crystal; space group; system; method; ionization potential [eV]
Cu₂ZrO₄(101) surface; P2; from the bulk band edges; ML-r2SCAN meta-GGA; 5.58
Mg₆As₃P(110) surface; Ia3̄; from the bulk band edges; ML-HSE06 hybrid DFT; 5.17
Cs2PoF6; Fm-3m; (110) surface, from the bulk band edges; ML-r2SCAN+rVV10; 7.31
LiAg₂VO₄(101) surface; I4̄2m; from the bulk band edges; ML-HSE06 hybrid DFT; 6.38
CuCo(AsO4)2; P21/m; (113) surface, from the bulk band edges; ML-r2SCAN meta-GGA; 8.06
GeSbTe₃(112̄3) surface; R3̄; from the bulk band edges; ML-HSE06 hybrid DFT; 4.85
NaGaS₂(101̄0) surface; R3̄c; from the bulk band edges; ML-r2SCAN meta-GGA; 5.66
ZnGeAsSb(001) surface; I2₁2₁2₁; from the bulk band edges; ML-r2SCAN meta-GGA; 4.72
LiCd4Ti4N8F; P4nc; (100) surface, from the bulk band edges; ML-r2SCAN meta-GGA; 4.30
Hg2GaMoO6; I4/mmm; (211) surface, from the bulk band edges; ML-HSE06 hybrid DFT; 6.63
C₁₀H₁₁AuIN₃(001) surface; P1̄; from the bulk band edges; ML-HSE06 hybrid DFT; 5.90
Gd₂SiO₅(100) surface; P2₁/c; from the bulk band edges; ML-HSE06 hybrid DFT; 6.80